Estimated by a model fitted to DFT

- cubic ZrRh₃(110)/hexagonal Ti₂AlN(0001) interface: ML-estimated r²SCAN+rVV10 work of separation 5.44 J/m²